Machine-learning estimates, not calculations

We ran surrogate HSE06 on Cu replacing a C atom next to a F atom at an interstitial site in diamond and found that its neutral-state association energy is 3.35 eV.
When Ge substituting for Ga and the Cl-on-Sb substitution on neighbouring sites in zinc-blende GaSb in F-43m is calculated with surrogate HSE06, the binding energy (positive if they attract) (Fermi level at mid-gap) is 0.41 eV.
When the Na_i defect next to interstitial C in diamond cubic Si in Fd-3m is calculated with surrogate HSE06, the binding energy for C_i(-1) + Na_i(+1) + e⁻ → C_i–Na_i(-1) is 1.12 eV.
When the P_Si-Li_i pair in α-quartz SiO2 in P3221 is calculated with surrogate HSE06, the binding energy of the pair in charge state +2 is -1.33 eV.
When mobile interstitial He with charge +2 in 3C-SiC is calculated with estimated r2SCAN, the migration barrier is 2.04 eV.
When the -1 state of the Br interstitial in WSe2 (bulk 2H) is calculated with ML-predicted r2SCAN, the activation energy for migration is 1.23 eV.
When the 1NN complex of Al occupying one B site with O on the N sublattice in hexagonal BN is calculated with ML-estimated HSE06 (remark: shallow levels aren't counted), the +1/0 thermodynamic level (from VBM) is 3.58 eV.
When the nearest-neighbour pair of one Cl atom in an interstitial position and a vacant Ga site in zinc-blende GaP is calculated with surrogate HSE06, the binding energy (positive if they attract) (v_Ga(0) + Cl_i(+1) → v_Ga–Cl_i(+1)) is 1.74 eV.
When a complex of beryllium in place of one gallium atom and an oxygen atom at an interstitial site in β-Ga2O3 is calculated with ML-HSE06 (remark: shallow levels aren't counted), the E(+1/0) − E_VBM is 1.02 eV.
We ran surrogate HSE06 on one Ti atom in place of a host Si atom directly beside Sb on the Si sublattice in beta-Si3N4 (remark: shallow levels aren't counted) and found that its +1/0 level, VBM-referenced is 2.89 eV.
When B replacing a Ge atom next to a K interstitial in quartz-type GeO2 is calculated with surrogate HSE06, the binding energy (positive if they attract) (Fermi level at mid-gap) is 1.16 eV.
When the interstitial W atom [+4] in Al2O3 in R-3c (corundum) is calculated with ML-r2SCAN, the rate-limiting migration barrier is 3.8 eV.
We ran ML-HSE06 on a Sn_In substitution paired with Ta in place of one Ga atom in crystalline InGaZnO4, with Ga and Zn ordered in rows and found that its Fermi-level-dependent binding energy at the conduction band's bottom is -0.5 eV.
We ran ML-HSE06 on Na at an interstitial site as a nearest neighbour of a single Fe atom replacing Sr in tetragonal SrTiO3 and found that its binding energy (positive if they attract) (Fe_Sr(0) + Na_i(+1) → Fe_Sr–Na_i(+1)) is 0.28 eV.
When a complex of F on the O site and an extra, interstitial O atom in monoclinic ZrO2 is calculated with ML-predicted HSE06 (remark: shallow levels aren't counted), the depth of the +1/-1 level below the CBM is 3.26 eV.
When boron replacing a silicon atom next to indium at a germanium site in zinc-blende SiGe (an ordered alloy) is calculated with ML-estimated HSE06, the binding energy of the pair in charge state -2 is -0.28 eV.
We ran ML-predicted HSE06 on Cu in place of one In atom paired with a F_O substitution in bixbyite In2O3 (remark: shallow levels aren't counted) and found that its transition level below conduction band (+1/0) is 1.75 eV.
When the 1NN complex of Cu occupying one Ga site with the Al-on-Ga substitution in wurtzite GaN is calculated with ML-estimated HSE06 (remark: shallow levels aren't counted), the energy of the 0/-1 transition above the valence band top is 0.71 eV.
We ran surrogate HSE06 on substitutional Ni on the Hf site as a nearest neighbour of an extra O atom between lattice sites in m-HfO2 and found that its pair binding energy at total charge +2 is 0.98 eV.
When the K_i-Li_i complex in bixbyite Sc2O3 is calculated with ML-predicted HSE06, the E_B (neutral) is 0.81 eV.
When C on the O sublattice next to Al on the Cu sublattice in cuprite (Cu2O) is calculated with estimated HSE06 (remark: shallow levels aren't counted), the +1/0 level, VBM-referenced is 0.75 eV.
We ran estimated HSE06 on P substituting for S immediately neighbouring one Ni atom in an interstitial position in bulk 2H-MoS2 and found that its binding energy (positive if they attract) (Fermi level at mid-gap) is 0.67 eV.
When a nickel atom at an interstitial site beside a vacancy on the titanium site in rutile TiO2 in P42/mnm is calculated with estimated HSE06, the binding energy, neutral complex from neutral partners is 3.36 eV.
We ran estimated HSE06 on O on As's site next to interstitial Ni in zinc-blende GaAs and found that its pair binding energy (O_As(+1) + Ni_i(0) → O_As–Ni_i(+1)) is 0.5 eV.
When Mg on Zn's site next to Y on Zn's site in wurtzite ZnO in P63mc is calculated with ML-estimated HSE06, the complex binding energy, Mg_Zn(0) + Y_Zn(+1) → Mg_Zn–Y_Zn(+1) is 0.01 eV.
When the 1NN complex of Al substituting for Cd with the Na_i defect in zinc-blende CdTe in F-43m is calculated with surrogate HSE06, the binding energy (positive if they attract) (between neutral defects) is -0.33 eV.
When a nearest-neighbor pair of a Cu interstitial and N in place of one O atom in Hf0.5Zr0.5O2 in hafnia's polar orthorhombic form, with Hf and Zr in alternate (001) planes is calculated with ML-estimated HSE06 (remark: shallow levels aren't counted), the +3/+2 charge-state transition energy above the VBM is 1.48 eV.
We ran ML-predicted r2SCAN on Br on interstitial sites with charge -1 in BeO in P63mc (wurtzite) and found that its migration barrier is 1.81 eV.
When W on B's site next to interstitial Na in cubic BAs in F-43m is calculated with ML-HSE06, the binding energy of the complex formed via W_B(+1) + Na_i(+1) → W_B–Na_i(+2) is -0.03 eV.
We ran estimated HSE06 on an extra O atom between lattice sites as a nearest neighbour of a single K interstitial in hexagonal La2O3 and found that its binding energy (positive if they attract) (K_i(+1) + O_i(-2) → K_i–O_i(-1)) is 0.71 eV.
When the Ni interstitial paired with the Te-on-F substitution at nearest-neighbour distance in fluorite CaF2 is calculated with ML-predicted HSE06, the binding energy of the -1 complex is 0.88 eV.
When a complex of F replacing a Te atom and substitutional La on the Zn sublattice in ZnTe in F-43m is calculated with surrogate HSE06, the binding energy (positive if they attract) (between neutral defects) is 2.17 eV.